* amorphous Al54B27Na13Ge6 oxide: ML-r²SCAN (remark: a learned potential made the glass) static relative permittivity 6.69